Surrogate-model predictions

compound & space group & case & theory & remark & result \\
\hline
c-In2O3 & - & Cr_i-H_i pair & estimated HSE06 & - & binding energy for Cr_i(+3) + H_i(+1) → Cr_i–H_i(+4) -0.91 eV \\
alpha-quartz GeO2 & P3121 & Al at a site normally held by Ge and one Fe atom in an interstitial position side by side & surrogate HSE06 & - & binding energy, neutral complex from neutral partners 3.51 eV \\
InGaZnO4 & P2/m & Ge_In-H_i complex, an ordered alloy & ML-predicted HSE06 & - & neutral binding energy -0.18 eV \\
monoclinic ZrO2 & - & In on the Zr site paired with an extra, interstitial Ni atom & ML-estimated HSE06 & shallow levels aren't counted & -2/-3 level relative to the VBM 5.18 eV \\
alpha-Al2O3 & - & first-neighbour pair formed by Fe at a site normally held by Al and O at a site normally held by Al & surrogate HSE06 & shallow levels aren't counted & position of the +3/+2 level above the VBM 0.49 eV \\
β-Si3N4 & - & Mn atom occupying a Si site paired with a Si atom at an interstitial site & estimated HSE06 & shallow levels aren't counted & +1/0 thermodynamic level (from VBM) 2.13 eV \\
diamond cubic Si & Fd-3m & As_Si-Pd_Si pair & ML-estimated HSE06 & - & binding energy (attraction positive) for As_Si(+1) + Pd_Si(-1) + e⁻ → As_Si–Pd_Si(-1) 0.89 eV \\
HfZrO4 & Pc & complex of the Al-on-Zr substitution and Ti occupying one Zr site at nearest-neighbour separation, an ordered alloy & surrogate HSE06 & shallow levels aren't counted & -1/-2 charge-state transition energy above the VBM 4.01 eV \\